Surrogate-model predictions

Task: estimate the ML-estimated r2SCAN+rVV10 result for the Po (100)/SrSn (010) interface.
Answer: work of separation 1.01 J/m²

Q: What does ML-estimated r2SCAN+rVV10 give for I4/mcm Co2B(101) on R-3m SrNiF6(10-10) (remark: this method failed a lab check: work of separation)?
A: The work of separation is 1.59 J/m².

Task: estimate the ML-estimated r2SCAN+rVV10 result for the RbDyO<sub>2</sub> (10-14)/CuGaS<sub>2</sub> (110) interface.
Answer: work of separation 0.79 J/m²

Q: What does ML-estimated r2SCAN+rVV10 give for Fm-3m YP(100) on Pm-3m NiAl(111)?
A: The work of separation is 2.06 J/m².

Q: What does ML-estimated r2SCAN+rVV10 give for the Cu<sub>2</sub>ZnGeSe<sub>4</sub> (101)/GaAs (110) interface?
A: The work of separation is 0.84 J/m².

Q: What does ML-estimated r2SCAN+rVV10 give for the KYS<sub>2</sub> (0001)/CaGeN<sub>2</sub> (110) interface?
A: The work of separation is 0.54 J/m².

Q: What does ML-estimated r2SCAN+rVV10 give for the CaAg (111)/K<sub>2</sub>SnCl<sub>6</sub> (110) interface (remark: this method failed a lab check: work of separation)?
A: The work of separation is 1.48 J/m².

Q: What does ML-estimated r2SCAN+rVV10 give for the Co<sub>2</sub>AlSi<sub>2</sub> (01-11)/Ba<sub>2</sub>PbO<sub>4</sub> (001) interface (remark: this method failed a lab check: work of separation)?
A: The work of separation is 1.46 J/m².

Task: estimate the ML-estimated r2SCAN+rVV10 result for Cmc21 Cs2Se3(110) on I222 Ag2BaSnS4(010).
Answer: work of separation 0.46 J/m²

Q: What does ML-estimated r2SCAN+rVV10 give for F-43m ScNiSb(110) on Fm-3m BaF2(110)?
A: The work of separation is 1.03 J/m².

Task: estimate the ML-estimated r2SCAN+rVV10 result for the YCo<sub>5</sub> (10-10)/BaF<sub>2</sub> (111) interface (remark: this method failed a lab check: work of separation).
Answer: work of separation 0.83 J/m²

Task: estimate the ML-estimated r2SCAN+rVV10 result for R-3c Ga2O3(01-12) on P2/c InNbO4(010).
Answer: work of separation 2.02 J/m²

Task: estimate the ML-estimated r2SCAN+rVV10 result for the ScS (100)/Bi<sub>2</sub>Te<sub>3</sub> (0001) interface (remark: this method failed a lab check: work of separation).
Answer: work of separation 0.7 J/m²

Task: estimate the ML-estimated r2SCAN+rVV10 result for the LaNi<sub>2</sub> (100)/Nb<sub>2</sub>B<sub>3</sub> (010) interface.
Answer: work of separation 3.45 J/m²

Q: What does ML-estimated r2SCAN+rVV10 give for the Ca (110)/ZrRu (111) interface?
A: The work of separation is 2.67 J/m².

Q: What does ML-estimated r2SCAN+rVV10 give for rhombohedral NaYS₂(0001) grown on cubic Tl₂PtCl₆(111)?
A: The work of separation is 0.49 J/m².

Q: What does ML-estimated r2SCAN+rVV10 give for the PtSi (101)/MnPt (110) interface?
A: The work of separation is 3.44 J/m².

Q: What does ML-estimated r2SCAN+rVV10 give for the HoHg (111)/TiTc (100) interface?
A: The work of separation is 3.56 J/m².

Q: What does ML-estimated r2SCAN+rVV10 give for the Pd<sub>7</sub>Se<sub>2</sub> (001)/Cr<sub>3</sub>C<sub>2</sub> (001) interface?
A: The work of separation is 3.66 J/m².

Task: estimate the ML-estimated r2SCAN+rVV10 result for I4/mmm In(001) on Pm-3n V3Si(100).
Answer: work of separation 2.42 J/m²

Q: What does ML-estimated r2SCAN+rVV10 give for Fm-3m Ag(111) on Pn-3m Cu2O(111) (remark: this method failed a lab check: work of separation)?
A: The work of separation is 1.75 J/m².

Q: What does ML-estimated r2SCAN+rVV10 give for the Ru<sub>7</sub>B<sub>3</sub> (0001)/Hf<sub>2</sub>Te (100) interface?
A: The work of separation is 3.5 J/m².

Task: estimate the ML-estimated r2SCAN+rVV10 result for the SrPd<sub>2</sub> (100)/Ir<sub>2</sub>Si (010) interface.
Answer: work of separation 2.9 J/m²

Q: What does ML-estimated r2SCAN+rVV10 give for the CaSe (100)/SrCaGe (001) interface?
A: The work of separation is 0.65 J/m².

Task: estimate the ML-estimated r2SCAN+rVV10 result for the HfSi (001)/MgBe<sub>2</sub>N<sub>2</sub> (0001) interface (remark: this method failed a lab check: work of separation).
Answer: work of separation 1.03 J/m²

Task: estimate the ML-estimated r2SCAN+rVV10 result for the Na<sub>2</sub>Te (111)/MgAl<sub>2</sub>C<sub>2</sub> (0001) interface.
Answer: work of separation 0.41 J/m²

Q: What does ML-estimated r2SCAN+rVV10 give for the PdSb<sub>2</sub> (100)/trigonal La<sub>2</sub>O<sub>3</sub> (0001) interface (remark: this method failed a lab check: work of separation)?
A: The work of separation is 0.47 J/m².

Q: What does ML-estimated r2SCAN+rVV10 give for the SnF<sub>3</sub> (111)/LiO (0001) interface?
A: The work of separation is 1.11 J/m².

Task: estimate the ML-estimated r2SCAN+rVV10 result for the FePt (001)/MgF<sub>2</sub> (101) interface (remark: this method failed a lab check: work of separation).
Answer: work of separation 0.86 J/m²

Task: estimate the ML-estimated r2SCAN+rVV10 result for Pm-3m TmAu(110) on P-62m Pt2Ge(10-10).
Answer: work of separation 3.4 J/m²

Task: estimate the ML-estimated r2SCAN+rVV10 result for R-3m PtCoO2(0001) on I4/mmm Ba2ZrO4(001) (remark: this method failed a lab check: work of separation).
Answer: work of separation 1.7 J/m²

Q: What does ML-estimated r2SCAN+rVV10 give for the ZnSb (010)/SrCN<sub>2</sub> (11-20) interface?
A: The work of separation is 0.54 J/m².